Estimates for ideal, clean interfaces

- F-43m BeTe(110) on P-4m2 InGaP2(112) [zincblende (110)]: estimated r2SCAN+rVV10 work of separation 1.51 J/m²
- Ca-terminated CaZrO3 (010) (orthorhombic perovskite structure)/Al (111) interface: estimated r2SCAN+rVV10 (remark: this method failed a lab check: a work of adhesion's change between two substrates) work of separation 1.22 J/m²
- CaCrO4 (100) with a CaMg2N2 (0001) overlayer: estimated r2SCAN+rVV10 work of separation 0.95 J/m²
- BiOI (001) with a VN (100) overlayer: estimated r2SCAN+rVV10 (remark: this method failed a lab check: work of separation) work of separation 0.53 J/m²
- TiRe (100) with a NbIr3 (110) overlayer: estimated r2SCAN+rVV10 work of separation 5.81 J/m²
- Ir(111) on Ti2N(111) (anti-rutile structure): estimated r2SCAN+rVV10 (remark: this method has passed no lab check, and failed one on pairs that react) work of separation 4.51 J/m²
- MnF2 (100) with a SrGd2O4 (001) overlayer: estimated r2SCAN+rVV10 work of separation 1.29 J/m²
- P63/mmc Mg(10-11) on P42/mnm GeO2(110): estimated r2SCAN+rVV10 (remark: this method failed a lab check: work of separation) work of separation 1.9 J/m²
- PtSe2 (0001) with an Ag (111) overlayer: estimated r2SCAN+rVV10 work of separation 0.93 J/m²
- TbZn (110) with a Pb (100) overlayer: estimated r2SCAN+rVV10 work of separation 1.6 J/m²
- Hf (10-10) with a Mg (10-10) overlayer: estimated r2SCAN+rVV10 work of separation 2.75 J/m²
- RbNdSe2 (10-11) with a Ge (110) overlayer: estimated r2SCAN+rVV10 work of separation 0.71 J/m²
- Fm-3m Ag(110) on Pm-3m CsHgF3(110): estimated r2SCAN+rVV10 (remark: this method failed a lab check: work of separation) work of separation 1.06 J/m²
- Fd-3m ZrMo2(111) on Cmc21 Si2N2O(100): estimated r2SCAN+rVV10 (remark: this method failed a lab check: work of separation) work of separation 3.89 J/m²
- AgGaSe2 (101) with a V8N (110) overlayer: estimated r2SCAN+rVV10 (remark: this method failed a lab check: work of separation) work of separation 2.99 J/m²
- Pnma CsPbBr3(010) on Pnma LaAsTe(001): estimated r2SCAN+rVV10 work of separation 0.96 J/m²